Estimates for ideal, clean interfaces

| Crystal | Theory | Remark | Result |
|---|---|---|---|
| PtSn2(111) deposited on hexagonal CdS(0001)B | ML-estimated r2SCAN+rVV10 | this method failed a lab check: work of separation | separation work 0.82 J/m^2 |
| Ta(110)–RhSi(001) interface | ML-estimated r2SCAN+rVV10 | this method has passed no lab check, and failed one on pairs that react | ideal work of separation (W_sep) 4.2 J/m^2 |
| V3Sb(110) deposited on SrCN2(01-12) | ML-estimated r2SCAN+rVV10 | this method failed a lab check: work of separation | separation work 1.85 J/m^2 |
| BAs(100) deposited on KBr(110) | ML-estimated r2SCAN+rVV10 | - | separation work 0.26 J/m^2 |
| Na2S(111) deposited on hexagonal BN(0001) | ML-estimated r2SCAN+rVV10 | - | separation work 0.26 J/m^2 |
| R-3 CaSnF6(11-20) on P63/mmc WSe2(0001) | ML-estimated r2SCAN+rVV10 | - | separation work 0.17 J/m^2 |
| V2C(010) deposited on TaB2(0001) | ML-estimated r2SCAN+rVV10 | - | separation work 5.08 J/m^2 |
| HfGeTe4(010) deposited on Ge(110) | ML-estimated r2SCAN+rVV10 | - | separation work 0.64 J/m^2 |